Q: What does ML-r²SCAN give for Cu1 Ga4 Tb1 (space group Cmcm)?
A: The rms Fermi velocity is 7.18 ×10⁵ m/s.

Q: What does ML-r²SCAN give for Ca2PtV2 (space group C2/m)?
A: The rms Fermi velocity is 2.46 ×10⁵ m/s.

Task: estimate the ML-r²SCAN result for Al1 Ba1 Cu1 Mg1 (space group R3m).
Answer: rms Fermi velocity 5.00 ×10⁵ m/s

Task: estimate the ML-r²SCAN result for V3Ir2Cr3 (space group Cmc21).
Answer: rms Fermi velocity 2.50 ×10⁵ m/s

Task: estimate the ML-r²SCAN result for Ni1 Pt3 Sb2 Sc2 (space group P3m1).
Answer: rms Fermi velocity 4.04 ×10⁵ m/s

Task: estimate the ML-r²SCAN result for Y3PdZn3Si2 (space group P-62m).
Answer: rms Fermi velocity 3.83 ×10⁵ m/s

Q: What does ML-r2SCAN+rVV10 give for Bi2 Pd1 Y6 (space group P-62m)?
A: The rms Fermi velocity is 3.10 ×10⁵ m/s.

Q: What does ML-r²SCAN give for Nb2 S1 Sc4 Th1 (space group P-6m2)?
A: The rms Fermi velocity is 2.38 ×10⁵ m/s.